Rough figures, taken from calculations and perturbed at random

alpha-aluminium oxide [R$\bar{3}$c], Cl-La pair ($\mathrm{Cl_{O}}$–$\mathrm{La_{Al}}$)
functional: approximate HSE
binding energy (positive if they attract) (Cl_O(+1) + La_Al(+1) → Cl_O–La_Al(+2)): 0.23 eV

wurtzite GaN [P63mc], Si on Ga's site next to a vacancy of N
functional: approximate HSE
binding energy (positive if they attract) (Si_Ga(+1) + v_N(+1) → Si_Ga–v_N(+2)): -1.09 eV

wurtzite zinc(II) oxide [P6$_{3}$mc], Cl-In pair ($\mathrm{Cl_{O}}$–$\mathrm{In_{Zn}}$)
functional: approximate HSE
binding energy (positive if they attract) (between neutral defects): -0.38 eV

wurtzite aluminum nitride [P6$_{3}$mc], Sc-H pair ($\mathrm{Sc_{Al}}$–$\mathrm{H_{i}}$)
functional: approximate HSE
binding energy (positive if they attract) (between neutral defects): 0.26 eV

zinc-blende GaAs [F-43m], Be on Ga's site next to Zn on Ga's site
functional: approximate HSE
binding energy (positive if they attract) (Be_Ga(-1) + Zn_Ga(-1) → Be_Ga–Zn_Ga(-2)): -0.68 eV

2H-tungsten diselenide [P6$_{3}$/mmc], P-vacancy pair ($\mathrm{P_{Se}}$–$\mathrm{Vac_{Se}}$)
functional: approximate HSE
binding energy (positive if they attract) (between neutral defects): -0.41 eV

β-silicon nitride, B-B pair ($\mathrm{B_{Si}}$–$\mathrm{B_{Si}}$)
functional: approximate HSE
binding energy (positive if they attract) (B_Si(-1) + B_Si(-1) → B_Si–B_Si(-2)): -0.95 eV

beta-Ga2O3 [C2/m], C on O's site next to In on Ga's site
functional: approximate HSE
remark: C_O–In_Ga(+4) may not be converged
binding energy (positive if they attract) (C_O(+4) + In_Ga(0) → C_O–In_Ga(+4)): -0.39 eV

romarchite (stannous oxide), N-vacancy pair ($\mathrm{N_{O}}$–$\mathrm{Vac_{Sn}}$)
functional: approximate HSE
binding energy (positive if they attract) (N_O(-1) + v_Sn(-2) → N_O–v_Sn(-3)): -1.02 eV

alpha-quartz SiO2 [P3221], As on Si's site next to Mg on Si's site
functional: approximate HSE
remark: As_Si–Mg_Si(-3) has rearranged away from the named sites; the host may rearrange around As_Si–Mg_Si(-3); As_Si–Mg_Si(-3) may not be converged
binding energy (positive if they attract) (As_Si(-1) + Mg_Si(-2) → As_Si–Mg_Si(-3)): -1.51 eV

zinc-blende ZnSe, Cl-H pair ($\mathrm{Cl_{Se}}$–$\mathrm{H_{i}}$)
functional: approximate HSE
binding energy (positive if they attract) (Cl_Se(+1) + H_i(-1) → Cl_Se–H_i(0)): 0.89 eV

cubic indium sesquioxide, oxygen divacancy ($\mathrm{Vac_{O}}$–$\mathrm{Vac_{O}}$)
functional: approximate HSE
binding energy (positive if they attract) (between neutral defects): 0.8 eV

monoclinic hafnium dioxide, F-N pair ($\mathrm{F_{O}}$–$\mathrm{N_{i}}$)
functional: approximate HSE
remark: F_O–N_i can rearrange into a lower defect; N_i can rearrange into a lower defect
binding energy (positive if they attract) (Fermi level at mid-gap): 0.76 eV

rutile stannic oxide [P4$_{2}$/mnm], Al-Zn pair ($\mathrm{Al_{Sn}}$–$\mathrm{Zn_{Sn}}$)
functional: approximate HSE
remark: the host may rearrange around Al_Sn–Zn_Sn(-1)
binding energy (positive if they attract) (Al_Sn(-1) + Zn_Sn(0) → Al_Sn–Zn_Sn(-1)): 0.8 eV

Si2N2O [Cmc21], F on O's site next to a vacancy of Si
functional: approximate HSE
remark: the host may rearrange around F_O–v_Si(0); v_Si can rearrange into a lower defect
binding energy (positive if they attract) (F_O(+1) + v_Si(-1) → F_O–v_Si(0)): 4.05 eV

ordered Hf$_{0.5}$Zr$_{0.5}$O$_{2}$ [Pc], C-Ti pair ($\mathrm{C_{O}}$–$\mathrm{Ti_{Hf}}$), chemically ordered alloy
functional: approximate HSE
remark: some electrons of C_O–Ti_Hf(-3) may be the host's own
binding energy (positive if they attract) (C_O(-2) + Ti_Hf(-1) → C_O–Ti_Hf(-3)): -0.63 eV

zinc telluride (ZnTe) [F$\bar{4}$3m], P-H pair ($\mathrm{P_{Te}}$–$\mathrm{H_{i}}$)
functional: approximate HSE
binding energy (positive if they attract) (between neutral defects): 3.04 eV